Estimated by a model fitted to DFT

According to ML-DFT-HSE06, diffusion of interstitial Mn in monoclinic zirconia [P2₁/c] (net charge +4) has a migration barrier of 2.29 eV. At the estimated DFT-HSE06 level, the Ca–Li complex (Ca_Ga–Li_Ga) in gallium arsenide (GaAs) (remark: shallow levels aren't counted) shows a trap level Et − Ev (2-/3-) of 0.8 eV.